amorphous tantalum barium silicon oxide (Ba/(Ta+Ba+Si) = 0.3, Si/(Ta+Ba+Si) = 0.06); ML-r²SCAN+rVV10 (remark: a learned potential made the glass); density 6.8 g/cm³
ML SnS2/TaSe2; ML-r²SCAN+rVV10; unrelaxed work of separation 0.2 J/m²
ML MoS2/RuO2(110); ML-r²SCAN+rVV10; unrelaxed work of separation 0.4 J/m²
InGaAs2–Ti0.7Si0.3O2 interface; ML-r²SCAN with hybrid band edges (remark: a learned potential made the glass; this method failed a lab check); electron barrier 1.9 eV